Machine-learning estimates for possibly hypothetical materials (not first-principles results).

ML-r²SCAN predicts that YScMgGa in P4mm has an interband contribution to ε2 at 2 eV of 22.4.

ML-r²SCAN gives Si4Sr2Y in Cm a reflectivity for light of wavelength 450 nm of 41.4 %.